# Properties predicted by machine learning for possibly hypothetical materials

BaTiO₃/LaGa₀.₅Sc₀.₅O₃ heterostructure, (001) orientation, at the in-plane lattice constant of LaAl₀.₂₅Sc₀.₇₅O₃ by an ML model of a dielectric-dependent hybrid + SOC (remark: this method failed a lab check) -> hole barrier from the first layer into the second 0.33 eV
C₁₃H₂₁NaO₄ in P1 by ML-r2SCAN+rVV10 -> shear modulus 5.8 GPa
amorphous 50ZnO–29HfO₂–21MgO (mol%) by ML-DFT-r2SCAN (remark: a learned potential made the glass) -> static dielectric constant 14.8
H₃₃C₃₃N₄O₆ in Cm, point defect Al_C by ML-DD-RSH-CAM (remark: further charges may be stable) -> transition level above valence band (+1/0) 1.80 eV
amorphous Ga₀.₅Si₀.₅O₁.₀₇N₀.₄₆/1L-MoS₂ insulator-semiconductor interface by ML-r2SCAN with hybrid band edges (remark: a learned potential made the glass; this method failed a lab check) -> electron barrier 1.21 eV
zinc tin phosphide in I-42d by ML-DFT-r2SCAN -> mean linear thermal expansion at 300 K 6.1 ppm/K
Zn₂SAs₂Po in P3m1 by ML-r2SCAN+rVV10 -> bulk modulus 60 GPa
CsCu4Sn2 in R-3m, (10-17) surface by ML-DFT-r2SCAN -> work function 3.19 eV
InNiF₃ in C2/m by ML-r2SCAN+U+rVV10 -> hole mass 1.27 m_e
(0001)-oriented Zr₃AgB₅ surface in P-6m2 by ML-DFT-r2SCAN -> surface energy 1.09 J/m²
MgMo₆S₈ in R-3 by ML-DFT-r2SCAN -> predicted band gap 0.00 eV
Cs8Na2In2OS7 in P1 by ML-r2SCAN+rVV10 -> electron effective mass 0.39 electron masses
tetragonal HfO₂ (100)/CuInS₂ (110) junction by ML-r2SCAN+rVV10 (remark: this method failed a lab check) -> work of separation 1.29 J/m²
a-Zr₂₇Sn₁₆Se₃₃Te₂₄ by ML-r2SCAN+rVV10 (remark: a learned potential made the glass) -> formation energy -0.72 eV/atom
RbNaAgSb in P2₁/m by ML-r2SCAN+rVV10 -> static dielectric constant 11.7
SrBiBS4 in C2/m by ML-r2SCAN+rVV10 -> formation energy -1.07 eV per atom